AuAl2/InAlP2(110) Schottky contact / ML-r²SCAN / energy per unit interface area: 0.88 J/m2
HfRh3/AlSb(001) Schottky contact / ML-r²SCAN / energy per unit interface area: 0.11 J/m2
ZrNi/BAs(110) Schottky contact / ML-r²SCAN / energy per unit interface area: 0.09 J/m2
AuSn/F-terminated diamond(001) Schottky contact / ML-r²SCAN / energy per unit interface area: -3.39 J/m2
ZrCr2 on SiGe(001) / ML-r²SCAN / energy per unit interface area: -0.19 J/m2
Cr3Si/CdTe(110) Schottky contact / ML-r²SCAN / energy per unit interface area: 2.16 J/m2
TiSi on In2AsP(110) / ML-r²SCAN / energy per unit interface area: 0.79 J/m2
Y2In on InAlP2(001) / ML-r²SCAN / energy per unit interface area: -1.47 J/m2
Ti3Rh5/Si(001) Schottky contact, with Cl segregation / ML-r²SCAN / energy per unit interface area: 0.08 J/m2
Gd3Si5/β-Ga2O3(100) Schottky contact / ML-r²SCAN / energy per unit interface area: -2.90 J/m2
Hf2Au/InAs(001) Schottky contact / ML-r²SCAN / energy per unit interface area: 0.15 J/m2
AuGa/O-terminated diamond(001) Schottky contact / ML-r²SCAN / energy per unit interface area: -2.00 J/m2